The following values are all machine-learning estimates of the named functional's results, rather than calculations or measurements. Some random noise has been added.

The table lists the surrogate r2SCAN relaxed work of separation for an interface holding 1.0e15 atoms/cm² of Cl between Pd(111) and wurtzite-type BeO(10-10) (remark: not checked against measurements) as 0.0 J m-2.
As for the Ir(001)/ruthenium diboride-type RuB2(110) boundary decorated with Cl at 4.6 atoms per nm² (remark: not checked against measurements), the work of adhesion (energy per area to part the interface into relaxed surfaces, leaving the impurity where the energy is lower) with surrogate r2SCAN comes out at 0.6 J m-2.
[surrogate r2SCAN] The relaxed separation work (lower of the values for leaving the impurity on the film or on the substrate) for W(110) bonded to SrO-terminated cubic perovskite-type SrTiO3(001) with O at 0.89 monolayer coverage in between (remark: not checked against measurements) is 0.85 J m-2.
The predicted relaxed work of separation (cost per unit area of detaching the film, with the impurity on the more favourable face) for the V(110)/rock salt-type NaF(001) stack with an amount of Al equivalent to 0.20 ML between the layers (remark: not checked against measurements), using surrogate r2SCAN, is 0.5 J m-2.
Question: For the Sn(100)/TiSi2(010) (C54 type) interface with Cl at 0.43 monolayer coverage (remark: not checked against measurements), what is the relaxed work of separation in surrogate r2SCAN? Answer: about 0.14 J m-2.
Density functional theory with surrogate r2SCAN puts the relaxed work of adhesion for the CuAu(101)/rhombohedral oxyfluoride-type YOF(0001) junction incorporating S at 0.50 monolayer coverage (remark: not checked against measurements) at 0.1 J m-2.
For the Cr(110)/anti-CdI2-type Ta2C(01-12) stack with 5.9e14 N atoms per square centimetre between the layers (remark: not checked against measurements), the relaxed interfacial work of separation at the surrogate r2SCAN level of theory is 3.8 J m-2.
Modelling Co(0001) on sinoite-type Si2N2O(110) with 0.47 ML of F between them (remark: not checked against measurements) with surrogate r2SCAN, one finds that the separation energy per unit area (after relaxation, impurity kept on the side that minimizes the energy) is about 0.89 J m-2.
Here the film-substrate work of separation (including relaxation, with the impurity remaining on the surface where it is more stable) for Ag(001) deposited over 0.69 ML of N on rock salt-type HfC(001) (remark: not checked against measurements) is given by surrogate r2SCAN as 1.08 J m-2.
